Approximate values: calculated results with some random noise added.

The short answer is that the approximate r²SCAN+rVV10 with HSE06 band edges conduction band lineup (ZnTe measured from Ga2O3) for cubic ZnTe(111)B/rhombohedral Ga2O3(0001) is about 0.2 eV.
Approximate r²SCAN+rVV10 with HSE06 band edges conduction band lineup (AlGaN2 measured from WO3) for orthorhombic AlGaN2(100) [wurtzite (11-20)]/tetragonal WO3(001): about 4.00 eV.
For reference, the approximate r²SCAN+rVV10 with HSE06 band edges conduction band lineup (RuSi measured from Ca3PN) for P213 RuSi(110) on Pm-3m Ca3PN(110) is -0.65 eV.
The table lists the approximate r²SCAN+rVV10 with HSE06 band edges conduction band lineup (CaMg2Sb2 measured from Ag2ZnSnS4) for trigonal CaMg2Sb2(0001)/tetragonal Ag2ZnSnS4(001) as about 1.6 eV.
